Approximate values: calculated results with some random noise added.

This section concerns the Pd(110)/GaS monolayer junction, whose unrelaxed work of adhesion in approximate r2SCAN+rVV10 is 1.77 J m-2.
Within approximate HSE06 + SOC, the ΔSBH for electrons for As for Si in plane 3 (site 2, with 2 Ge and 2 Si as neighbours) at a contact of amorphous Ti0.50(Si,Ge)0.50 on Si0.5Ge0.5, sample 12 comes to about -0.90 eV.
Approximate r2SCAN+rVV10 with HSE06 band edges predicts the φBn for Ag(111) in contact with Ta₃N₅(011) to be -0.4 eV.
When nitrogen on the oxygen site next to nitrogen on the oxygen site in cuprite Cu₂O is treated with approximate HSE06, the complex binding energy (positive = bound) for neutral defects is 0.5 eV.
The approximate r2SCAN prediction for the migration barrier along [0 0 1] of Inᵢ migration in α-quartz GeO₂ (#152, singly positive) (remark: The lowest form's or the saddle's largest moves, in the smaller cell and then in HSE06, add up to over 0.8 Å, so HSE06's value is less sure) is about 0.74 eV.
The short answer is that the approximate HSE06 complex binding energy (positive = bound) for neutral defects for Al on Y's site next to interstitial O in cubic Y2O3 (Ia-3) is 0.33 eV.
Turning to molybdenum on the indium site next to aluminum on the indium site in bixbyite In₂O₃, the approximate PBE0 complex binding energy (positive = bound) for Al_In⁰ + Mo_In³⁺ -> (Al_In-Mo_In)³⁺ amounts to 0.0 eV.
With approximate r2SCAN+rVV10 with HSE06 band edges, the φBp for Pnnm Pd2B(010) on Immm CsO(011) (remark: this method failed a lab check: a barrier's change between two metals on one substrate) is about 0.43 eV.
The conduction band offset of the film with respect to the substrate obtained with approximate r2SCAN+rVV10 with HSE06 band edges for F-43m ZnS(110) on Fd-3m Lu2Sn2O7(110) is about 0.89 eV.
If you need the migration barrier in all three dimensions for P migration by the interstitial mechanism in AlAs (F-43m, zinc-blende, charge +1), approximate HSE06 gives 1.00 eV.
The valence band offset of the film with respect to the substrate obtained with approximate r2SCAN+rVV10 with HSE06 band edges for a trigonal Ho₂O₂Se(0001)/hexagonal ZnO(0001)A heterostructure (remark: 4f levels left out) is 1.95 eV.
The approximate r2SCAN functional places the barrier to migration along the (0 0 1) plane for Brᵢ migration in ordered zinc blende InGaAs₂ (#115, singly positive) at 0.7 eV.
Turning to magnesium on the silicon site next to hafnium on the silicon site in quartz (SiO₂) (#154), the approximate HSE06 (2-/1-) CTL above the VBM amounts to 4.19 eV.
